Machine-learning estimates, not calculations

Calculations on the β′-TaRu(101)/tetragonal InGaAs₂(112) [zincblende (110)] interface with ML-predicted r2SCAN+rVV10 (remark: this method failed a lab check: work of separation) yield a work of separation of 2.3 J/m².